Machine-learning estimates for materials that may not exist:

Crystal	Space group	Case	Method	Remark	Result
MgMo9Cu2	P4/mmm, no. 123	-	ML-r2SCAN meta-GGA	-	shear modulus G 93 GPa
a-SiO2/YO_x/a-HfO2	-	-	ML-r2SCAN meta-GGA	a learned potential made the glass; this method failed a lab check; the HfO2 is largely crystalline	ΔVt -0.389 V
BaCo6Cu3Sn2Pd4Au4(10-1) surface	C2/m, no. 12	-	ML-r2SCAN meta-GGA	-	surface energy σ 1.09 J/m2
KSrYW3S9	P1, no. 1	-	ML-r2SCAN meta-GGA	-	hole mass 1.30 m0
La6Zn3Ga5Co4Cu4	I-4, no. 82	-	ML-r2SCAN meta-GGA	-	estimated energy band gap 0.00 eV
BaAl5	I4_1/amd, no. 141	neutral Al vacancy defect (VAl), Al-rich	ML-r2SCAN meta-GGA	-	E_form 0.71 eV
TaCo4Pd(331) surface	F-43m, no. 216	-	ML-r2SCAN meta-GGA	-	electron work function 4.50 eV
AlTa3N4(20-21) surface	P6_3/mmc, no. 194	-	ML-r2SCAN meta-GGA	-	electron work function 4.13 eV